Within ML-DFT (r2SCAN), CdZn2(PO4)2 (P-1) (T = 300 K) is found to have a phonon thermal conductivity of 2.3 W/(m·K).